Machine-learning estimates, not calculations

Crystal	Space group	System	Method	Remark	Result
LaAlO3	R-3c	S migration by the interstitial mechanism, rhombohedral, charge 0	ML-estimated HSE06	-	migration barrier 1.33 eV
tetragonal germania	-	N_O–Zn_Ge	surrogate HSE06	-	association energy (energy cost of separating the pair) for Fermi level at the conduction band minimum -1.23 eV
diamond cubic silicon	-	Al_Si–O_Si	ML-predicted HSE06	-	association energy (energy cost of separating the pair) for Al_Si^- + O_Si^0 -> (Al_Si-O_Si)^- 1.38 eV
hafnia	#14	migration of the N interstitial, monoclinic, charge state +1	surrogate r²SCAN	-	migration barrier 2.44 eV
CaF2	Fm-3m	Ba on Ca's site next to Sn on Ca's site	surrogate HSE06	-	association energy (energy cost of separating the pair) for Fermi level at the conduction band minimum 0.29 eV
β-silicon nitride	#176	Ta_Si–H_i	ML-HSE06	shallow levels aren't counted	trap depth Ec − Et (0/-) 1.19 eV
InGaZnO4	P2/m	As on O's site next to Li on Zn's site, an ordered alloy	surrogate HSE06	shallow levels aren't counted	trap level Et − Ev (2+/+) 1.83 eV
cubic yttria	#206	B_Y–Si_Y	ML-predicted HSE06	shallow levels aren't counted	trap level Et − Ev (2-/3-) 5.45 eV
rutile titanium dioxide	-	Li_Ti–Te_O	surrogate HSE06	shallow levels aren't counted	trap depth Ec − Et (+/-) 2.02 eV
rock-salt magnesium oxide	-	B_Mg–Te_O	ML-predicted HSE06	-	association energy (energy cost of separating the pair) for B_Mg^- + Te_O^0 -> (B_Mg-Te_O)^- 2.15 eV
HfZrO4	Pc	Si on O's site next to Ta on Hf's site, an ordered alloy	surrogate HSE06	shallow levels aren't counted	trap level Et − Ev (5+/3+) 2.55 eV
cubic boron nitride	-	Nb_B–Ni_i	ML-estimated HSE06	-	association energy (energy cost of separating the pair) for neutral defects 1.74 eV
CuAu-type InGaAs2	-	B_In–Na_In, an ordered alloy	ML-HSE06	shallow levels aren't counted	trap level Et − Ev (-/2-) 0.28 eV
boron arsenide	#216	migration of the Cd interstitial, zinc-blende, charge state 0	ML-predicted r²SCAN	-	migration barrier 1.4 eV
monoclinic gallium(III) oxide	-	Cl_O–Sr_Ga	ML-estimated HSE06	-	association energy (energy cost of separating the pair) for neutral defects 3.83 eV
wurtzite beryllium oxide	#186	Ga_Be–H_i	ML-HSE06	-	association energy (energy cost of separating the pair) for Fermi level at the valence band maximum -0.93 eV
zinc-blende gallium arsenide	-	B_Ga–F_i	ML-predicted HSE06	-	association energy (energy cost of separating the pair) for Fermi level at the conduction band minimum 0.08 eV
wurtzite AlN	P63mc	As on Al's site next to interstitial N	ML-HSE06	-	association energy (energy cost of separating the pair) for neutral defects 2.24 eV
cadmium telluride	#216	migration of the Nb interstitial, zinc-blende, charge state +1	ML-estimated r²SCAN	-	migration barrier 0.93 eV
zinc-blende gallium phosphide	-	V_P–Na_i	ML-predicted HSE06	-	association energy (energy cost of separating the pair) for V_P^+ + Na_i^+ -> (V_P-Na_i)^2+ 0.2 eV
ZnTe	F-43m	Ga on Zn's site next to Ge on Zn's site	ML-predicted HSE06	shallow levels aren't counted	trap level Et − Ev (3+/+) 0.54 eV
2H-molybdenum disulphide	-	Al_Mo–Ga_Mo	ML-HSE06	-	association energy (energy cost of separating the pair) for neutral defects 0.47 eV
wurtzite GaN	P63mc	Mg on Ga's site next to Sb on Ga's site	estimated HSE06	-	association energy (energy cost of separating the pair) for neutral defects 3.97 eV
monoclinic zirconium dioxide	#14	V_Zr–Mn_i	estimated HSE06	-	association energy (energy cost of separating the pair) for V_Zr^2- + Mn_i^2+ -> (V_Zr-Mn_i)^0 4.95 eV